Rough figures, taken from calculations and perturbed at random.

This section concerns Zr$_{3}$GeO$_{8}$(001) grown on La$_{2}$O$_{2}$S(0001), whose conduction-band edge of Zr$_{3}$GeO$_{8}$ above that of La$_{2}$O$_{2}$S in approximate r2SCAN+rVV10 with HSE06 band edges is 0.36 eV.
System: MoSe$_{2}$(0001) grown on AlInAs$_{2}$(112) [zincblende (110)]; functional: approximate r2SCAN+rVV10 with HSE06 band edges; conduction-band edge of MoSe$_{2}$ above that of AlInAs$_{2}$: -0.15 eV.
Approximate r2SCAN+rVV10 with HSE06 band edges conduction-band edge of SnTe above that of SrNiF$_{6}$ for SnTe(100) grown on SrNiF$_{6}$(11$\bar{2}$0): about 1.06 eV.
The value we adopt for the approximate r2SCAN+rVV10 with HSE06 band edges conduction-band edge of HfZrO$_{4}$ above that of ScPO$_{4}$ of triclinic HfZrO$_{4}$(110) [baddeleyite (110)] grown on ScPO$_{4}$(110) is about -0.3 eV.
At the approximate r2SCAN+rVV10 with HSE06 band edges level, the conduction-band edge of ZnSe above that of As$_{2}$Te$_{3}$ for F-43m ZnSe(110) on C2/m As2Te3(201) is 0.5 eV.
Our approximate r2SCAN+rVV10 with HSE06 band edges estimate of the conduction-band edge of BaSiO$_{3}$ above that of InSe for BaSiO$_{3}$(001) grown on InSe(0001) [P6$_{3}$/mmc] is about 3.95 eV.
Method: approximate r2SCAN+rVV10 with HSE06 band edges; property: conduction-band edge of BaNiF$_{6}$ above that of CuInO$_{2}$; structure: BaNiF$_{6}$(11$\bar{2}$0) grown on CuInO$_{2}$(01$\bar{1}$2); value: -1.21 eV.
